a-Ge4Te51S45; ML-r2SCAN with HSE06's shift (remark: a learned potential made the glass; this method failed a lab check); predicted Tauc band gap: 0.74 eV
KBa2Nb3O9 (P-3m1); ML-HSE06; predicted energy band gap: 0.00 eV
crystalline Ta3Ir deposited on amorphous Al2O3; ML-r2SCAN (remark: a learned potential made the glass); unrelaxed W_ad: 3.21 J/m2
AlLa7Sb8 (F-43m); ML-r2SCAN and r2SCAN+rVV10; ε_s: 23.2